formula, space group, functional, result
GeZnH4, Cmcm, ML-DFT-r2SCAN, valence-band hole effective mass 0.67 m₀
Ce4Ca2Cs4Te3S9, P4/mmm, ML-r2SCAN+rVV10, valence-band hole effective mass 1.01 m₀
Al7InN8, Cm, ML-DFT-r2SCAN, valence-band hole effective mass 1.88 m₀
Re2Lu3Gd3O16, P-1, ML-DFT-r2SCAN, valence-band hole effective mass 6.1 m₀
RuMgO3, Cmcm, ML-DFT-r2SCAN, valence-band hole effective mass 2.79 m₀
C9H24In2N2, P2/c, ML-r2SCAN+rVV10, valence-band hole effective mass 5.0 m₀
Fe4P6OS12, I-43m, ML-DFT-r2SCAN, valence-band hole effective mass 17.0 m₀
Ba3CaMn2Rb2O12, Cmm2, ML-r2SCAN+U, valence-band hole effective mass 5.4 m₀
C3H5N9O4, P21/m, ML-r2SCAN+rVV10, valence-band hole effective mass 9.0 m₀
BaLaPSe4, I4mm, ML-r2SCAN+U, valence-band hole effective mass 0.76 m₀
K6H4S, Cmcm, ML-r2SCAN+rVV10, valence-band hole effective mass 6.4 m₀
Ba4As2IBr, P2/m, ML-r2SCAN+rVV10, valence-band hole effective mass 3.6 m₀
PtMgZr2Sb2, I-42d, ML-DFT-r2SCAN, valence-band hole effective mass 1.14 m₀
Cr2Mn3Si3O12 garnet, -, ML-r2SCAN+U, valence-band hole effective mass 5.8 m₀
Mg6Ti2O9, C2/m, ML-r2SCAN+U, valence-band hole effective mass 8.8 m₀
Rb6At2Cl3F, C2/m, ML-r2SCAN+rVV10, valence-band hole effective mass 3.4 m₀
C14H10CuN4O6F2, P21, ML-r2SCAN+rVV10, valence-band hole effective mass 18.6 m₀
ScGeF7, P21/m, ML-DFT-r2SCAN, valence-band hole effective mass 8.9 m₀
TiPbO3, C2/m, ML-DFT-r2SCAN, valence-band hole effective mass 1.51 m₀
RbAgI4, C2/c, ML-r2SCAN+rVV10, valence-band hole effective mass 1.45 m₀
NiAlMnTaO6, P63cm, ML-r2SCAN+U, valence-band hole effective mass 11.5 m₀
Li2Te2AsPS4, Pc, ML-DFT-r2SCAN, valence-band hole effective mass 1.10 m₀
Rb2PbThS4, P2/m, ML-r2SCAN+rVV10, valence-band hole effective mass 0.75 m₀
AcCsSeO, R3m, ML-r2SCAN+rVV10, valence-band hole effective mass 1.63 m₀
MgBe3Te4, P-43m, "ML-HSE06 with spin-orbit coupling where it matters, averaged at 300 K, over all directions", average hole effective mass (HSE06) 0.50 m₀
ZrAgF5, Immm, ML-DFT-r2SCAN, valence-band hole effective mass 4.0 m₀
TiNiSnSe2S, P1, ML-DFT-r2SCAN, valence-band hole effective mass 0.77 m₀
NpNF, P4/nmm, ML-DFT-r2SCAN, valence-band hole effective mass 5.3 m₀
CuCa2BaF8, P-1, ML-DFT-r2SCAN, valence-band hole effective mass 26.4 m₀
TlLu2La3P6O24, I-4m2, ML-DFT-r2SCAN, valence-band hole effective mass 7.7 m₀
UPO4N, Cc, ML-r2SCAN+U, valence-band hole effective mass 6.5 m₀
BaGe2Te3, P-3m1, ML-r2SCAN+rVV10, valence-band hole effective mass 0.43 m₀